Surrogate-model predictions

We ran estimated r2SCAN+rVV10 on a RbNdO2(10-14) [R-3m]/CdSe(11-20) [P63mc] junction and found that its W_sep is 0.64 J/m2.
When a NiSb(0001) [P63/mmc]/Sc2Si2O7(110) [C2/m] junction is calculated with estimated r2SCAN+rVV10 (remark: this method failed a lab check: work of separation), the W_sep is 1.5 J/m2.
When Im-3m Na(110) on Fm-3m AgBr(100) is calculated with estimated r2SCAN+rVV10 (remark: this method failed a lab check: work of separation), the W_sep is 1.3 J/m2.
We ran estimated r2SCAN+rVV10 on a CoF2(100) [P42/mnm]/PbS(100) [Fm-3m] junction and found that its W_sep is 0.35 J/m2.